Estimated by a model fitted to DFT

At the estimated DFT-HSE06 level, a defect pair of vanadium on a lattice site and Be on a lattice site in C (Fd-3m, cubic) shows a pairing energy (energy cost of separating the pair) for neutral defects of 4.73 eV.
According to ML-estimated DFT-HSE06, a defect pair of La-site Si and La-site Al in hexagonal La2O3 has a pairing energy (energy cost of separating the pair) for (Al_{La}-Si_{La})[2+] from Al_{La}[+] + Si_{La}[+] of 0.28 eV.
According to estimated DFT-HSE06, a defect pair of Ga-site P and Ga-site Fe in α-GaN has a pairing energy (energy cost of separating the pair) for (Fe_{Ga}-P_{Ga})[2+] from Fe_{Ga}[0] + P_{Ga}[2+] of 0.06 eV.
At the surrogate DFT-HSE06 level, a defect pair of O-site Te and Zr-site Si in baddeleyite (ZrO2) shows a pairing energy (energy cost of separating the pair) for (Si_{Zr}-Te_{O})[0] from Si_{Zr}[0] + Te_{O}[0] of 1.88 eV.
At the ML-predicted DFT-HSE06 level, a defect pair of Ga-site Li and an As antisite on the Ga site in cubic GaAs shows a pairing energy (energy cost of separating the pair) for neutral defects of 2.24 eV.
According to ML-predicted DFT-HSE06, a defect pair of Al-site Si and Al-site Li in alpha-Al2O3 (R-3c, rhombohedral) has a pairing energy (energy cost of separating the pair) for (Li_{Al}-Si_{Al})[2+] from Li_{Al}[+] + Si_{Al}[+] of 0.09 eV.
At the ML-estimated DFT-HSE06 level, a defect pair of Zr-site Re and Zr-site B in ordered Hf0.5Zr0.5O2 (Pc, monoclinic) (modeled as an ordered alloy) shows a pairing energy (energy cost of separating the pair) for EF at midgap of 0.78 eV.
At the ML-predicted DFT-HSE06 level, Mg on Si's site next to Nb on C's site in 4H-SiC (P63mc) shows a pairing energy (energy cost of separating the pair) for (Mg_{Si}-Nb_{C})[+] from Mg_{Si}[0] + Nb_{C}[+] of 2.28 eV.
According to ML-DFT-HSE06, Sn on Hf's site next to a vacancy of O in HfO2 (Pca21) has a pairing energy (energy cost of separating the pair) for (Sn_{Hf}-V_{O})[-] from Sn_{Hf}[-] + V_{O}[0] of 1.68 eV.
At the estimated DFT-HSE06 level, a defect pair of As-site Si and B-site Al in cubic BAs shows a pairing energy (energy cost of separating the pair) for EF at the CBM of -0.18 eV.
According to ML-estimated DFT-HSE06, La on Ga's site next to Sn on Ga's site in beta-Ga2O3 (C2/m) has a pairing energy (energy cost of separating the pair) for (La_{Ga}-Sn_{Ga})[2+] from La_{Ga}[+] + Sn_{Ga}[+] of -0.24 eV.
According to ML-predicted DFT-HSE06, F on O's site next to Mg on Y's site in cubic Y2O3 (Ia-3) has a pairing energy (energy cost of separating the pair) for EF at the CBM of -0.07 eV.
According to ML-estimated DFT-HSE06, a defect pair of a Co interstitial and a C interstitial in rhombohedral LaAlO3 (R-3c, rhombohedral) has a pairing energy (energy cost of separating the pair) for (C_{i}-Co_{i})[-] from C_{i}[2-] + Co_{i}[+] of 1.33 eV.
At the estimated DFT-HSE06 level, interstitial C next to interstitial Cr in diamond cubic Si (Fd-3m) shows a pairing energy (energy cost of separating the pair) for EF at midgap of 1.64 eV.
According to surrogate DFT-HSE06, interstitial H next to interstitial Li in alpha-quartz SiO2 (P3221) has a pairing energy (energy cost of separating the pair) for EF at midgap of -0.56 eV.
At the ML-estimated DFT-HSE06 level, F on P's site next to Se on P's site in zinc-blende InP (F-43m) shows a pairing energy (energy cost of separating the pair) for neutral defects of 0.48 eV.
According to estimated DFT-HSE06, Sb on Al's site next to Sn on Al's site in wurtzite AlN (P63mc) has a pairing energy (energy cost of separating the pair) for EF at midgap of -1.09 eV.
At the ML-predicted DFT-HSE06 level, a defect pair of a Mn interstitial and S-site C in 2H-MoS2 shows a pairing energy (energy cost of separating the pair) for EF at the VBM of 1.39 eV.
According to ML-estimated DFT-HSE06, a defect pair of a H interstitial and Te on a lattice site in diamond-cubic Ge has a pairing energy (energy cost of separating the pair) for (Te_{Ge}-H_{i})[+] from Te_{Ge}[2+] + H_{i}[-] of 1.3 eV.
According to ML-estimated DFT-HSE06, a defect pair of a F interstitial and Be-site Li in wurtzite BeO has a pairing energy (energy cost of separating the pair) for EF at the CBM of -1.18 eV.
According to estimated DFT-HSE06, a defect pair of Ti-site P and Ti-site Ca in anatase TiO2 has a pairing energy (energy cost of separating the pair) for (Ca_{Ti}-P_{Ti})[-] from Ca_{Ti}[2-] + P_{Ti}[+] of 0.56 eV.
According to ML-estimated DFT-HSE06, Ca on Ge's site next to interstitial Li in α-quartz GeO2 (P3121) has a pairing energy (energy cost of separating the pair) for Fermi level at the host's own trapped hole's level of -0.27 eV.